Surrogate-model predictions

With ML-HSE, we obtain for the W_Hf–Naᵢ center in monoclinic HfO₂ [P2₁/c, monoclinic] a pairing energy (positive = bound) for W_Hf (q = +1) + Naᵢ (q = +1) -> (W_Hf–Naᵢ) (q = +2) of -0.04 eV.
With estimated HSE, we obtain for the B_Hf–Na_Hf center in HfZrO₄ [Pc, monoclinic] (ordered mixed crystal) a pairing energy (positive = bound) for Fermi level at the conduction band minimum of -0.43 eV.
With surrogate HSE, we obtain for the C_B–Nb_B center in h-BN a pairing energy (positive = bound) for C_B (q = +1) + Nb_B (q = +1) -> (C_B–Nb_B) (q = +2) of -0.36 eV.
Calculations on the Va_Ge–Niᵢ center in zinc-blende SiGe [F4̄3m, cubic] (ordered mixed crystal) with ML-predicted HSE yield a pairing energy (positive = bound) for Fermi level in the middle of the gap of 1.72 eV.
Calculations on the C_O–P_O center in alpha-quartz GeO₂ with ML-predicted HSE yield a pairing energy (positive = bound) for C_O (q = +2) + P_O (q = +1) -> (C_O–P_O) (q = +3) of 1.64 eV.
With estimated HSE, we obtain for the Al_Si–Ga_Si center in c-Si a pairing energy (positive = bound) for Al_Si (q = -1) + Ga_Si (q = -1) + 2 h⁺ -> (Al_Si–Ga_Si) (q = 0) of 0.6 eV.
Calculations on In on Zr's site next to interstitial Li in monoclinic ZrO2 [P21/c] with estimated HSE yield a pairing energy (positive = bound) for In_Zr (q = -1) + Liᵢ (q = -1) -> (In_Zr–Liᵢ) (q = -2) of 0.28 eV.
Calculations on Nb on Ti's site next to P on Ti's site in tetragonal SrTiO3 [I4/mcm] with surrogate HSE yield a pairing energy (positive = bound) for Nb_Ti (q = +1) + P_Ti (q = +1) -> (Nb_Ti–P_Ti) (q = +2) of -0.06 eV.
With ML-estimated HSE, we obtain for the Ti_Cd–Va_Te center in zinc-blende CdTe [F4̄3m, cubic] a pairing energy (positive = bound) for Ti_Cd (q = +1) + Va_Te (q = +2) -> (Ti_Cd–Va_Te) (q = +3) of -0.42 eV.
Calculations on Na on Mo's site next to Sb on Mo's site in 2H-MoS2 [P63/mmc] with surrogate HSE yield a pairing energy (positive = bound) for Na_Mo (q = -1) + Sb_Mo (q = -1) -> (Na_Mo–Sb_Mo) (q = -2) of 0.05 eV.
Calculations on the N_As–Naᵢ center in zinc-blende AlAs [F4̄3m, cubic] with ML-predicted HSE yield a pairing energy (positive = bound) for N_As (q = 0) + Naᵢ (q = +1) + 2 e⁻ -> (N_As–Naᵢ) (q = -1) of 0.27 eV.
Calculations on the Cu_La–Si_La center in rhombohedral LaAlO₃ [R3̄c, rhombohedral] with ML-estimated HSE yield a pairing energy (positive = bound) for Cu_La (q = -1) + Si_La (q = +1) -> (Cu_La–Si_La) (q = 0) of 0.76 eV.
Calculations on C on O's site next to a vacancy of O in wurtzite ZnO [P63mc] with ML-estimated HSE yield a pairing energy (positive = bound) for C_O (q = 0) + Va_O (q = +1) -> (C_O–Va_O) (q = +1) of 1.01 eV.
Calculations on the Sn_Ga–Liᵢ center in zinc-blende GaAs with ML-estimated HSE yield a pairing energy (positive = bound) for neutral pair from neutral constituents of -0.05 eV.
Calculations on B on C's site next to interstitial Cr in C [Fd-3m] with surrogate HSE yield a pairing energy (positive = bound) for Fermi level in the middle of the gap of 1.95 eV.
Calculations on Si on In's site next to Ti on In's site in bixbyite In2O3 [Ia-3] with ML-HSE yield a pairing energy (positive = bound) for neutral pair from neutral constituents of -0.03 eV.
Calculations on the Ge_Al–Sb_Al center in α-Al₂O₃ with ML-predicted HSE yield a pairing energy (positive = bound) for Ge_Al (q = -3) + Sb_Al (q = -2) -> (Ge_Al–Sb_Al) (q = -5) of -0.49 eV.
With ML-predicted HSE, we obtain for the La_Si–Hᵢ center in beta-Si₃N₄ [P6₃/m, hexagonal] a pairing energy (positive = bound) for La_Si (q = 0) + Hᵢ (q = +1) -> (La_Si–Hᵢ) (q = +1) of 0.87 eV.
With ML-HSE, we obtain for In on Be's site next to interstitial K in wurtzite BeO [P63mc] a pairing energy (positive = bound) for In_Be (q = -1) + Kᵢ (q = 0) -> (In_Be–Kᵢ) (q = -1) of 1.93 eV.
With ML-HSE, we obtain for the N_Ge–Beᵢ center in Ge-I a pairing energy (positive = bound) for N_Ge (q = -1) + Beᵢ (q = 0) -> (N_Ge–Beᵢ) (q = -1) of 1.87 eV.
With estimated HSE, we obtain for the Hf_C–Va_C center in 4H-SiC a pairing energy (positive = bound) for Hf_C (q = 0) + Va_C (q = -1) -> (Hf_C–Va_C) (q = -1) of 2.68 eV.
Calculations on the Se_O–Fᵢ center in cubic Y₂O₃ [Ia3̄, cubic] with surrogate HSE yield a pairing energy (positive = bound) for Se_O (q = +2) + Fᵢ (q = 0) -> (Se_O–Fᵢ) (q = +2) of 1.76 eV.
Calculations on the C_O–Mg_La center in hexagonal La₂O₃ with ML-predicted HSE yield a pairing energy (positive = bound) for neutral pair from neutral constituents of 3.2 eV.
With ML-estimated HSE, we obtain for Cd on Al's site next to interstitial Cr in wurtzite AlN [P63mc] a pairing energy (positive = bound) for Cd_Al (q = 0) + Crᵢ (q = +2) -> (Cd_Al–Crᵢ) (q = +2) of 1.62 eV.
Calculations on interstitial Mn next to interstitial Na in wurtzite GaN [P63mc] with estimated HSE yield a pairing energy (positive = bound) for Mnᵢ (q = +2) + Naᵢ (q = +1) -> (Mnᵢ–Naᵢ) (q = +3) of -0.72 eV.
With ML-HSE, we obtain for the B_Si–Zn_Si center in sinoite (Si₂N₂O) a pairing energy (positive = bound) for B_Si (q = 0) + Zn_Si (q = -1) -> (B_Si–Zn_Si) (q = -1) of 0.9 eV.
With surrogate HSE, we obtain for the Li_W–Oᵢ center in 2H-WSe₂ [P6₃/mmc, hexagonal] a pairing energy (positive = bound) for Li_W (q = 0) + Oᵢ (q = 0) -> (Li_W–Oᵢ) (q = 0) of 1.21 eV.
With ML-predicted HSE, we obtain for Mg on Ga's site next to a vacancy of Ga in zinc-blende GaP [F-43m] a pairing energy (positive = bound) for Mg_Ga (q = -1) + Va_Ga (q = 0) + h⁺ -> (Mg_Ga–Va_Ga) (q = 0) of 1.03 eV.
With estimated HSE, we obtain for the C_O–Te_O center in quartz (SiO₂) [P3₂21, trigonal] a pairing energy (positive = bound) for Fermi level at the valence band maximum of 0.34 eV.
Calculations on the Lu_Mg–Te_O center in rock-salt MgO with estimated HSE yield a pairing energy (positive = bound) for Lu_Mg (q = +1) + Te_O (q = +3) -> (Lu_Mg–Te_O) (q = +4) of -1.02 eV.
With ML-estimated HSE, we obtain for the As_O–P_Sc center in cubic Sc₂O₃ [Ia3̄, cubic] a pairing energy (positive = bound) for neutral pair from neutral constituents of 2.64 eV.
With estimated HSE, we obtain for the La_Hf–Sc_Si center in HfSiO₄ [I4₁/amd, tetragonal] a pairing energy (positive = bound) for neutral pair from neutral constituents of 0.36 eV.